interface of BaTiO3 with LaScO3, coherently strained to (001)-oriented KTa0.25Nb0.75O3 | an ML model of a dielectric-dependent hybrid+SOC (remark: this method failed a lab check) | barrier height for electrons going from the first layer to the second layer: 2.82 eV
interface of LaScO3 with Ba0.5Sr0.5TiO3, coherently strained to (001)-oriented BaZr0.5Ti0.5O3 | an ML model of a dielectric-dependent hybrid+SOC (remark: this method failed a lab check) | barrier height for electrons going from the first layer to the second layer: -2.61 eV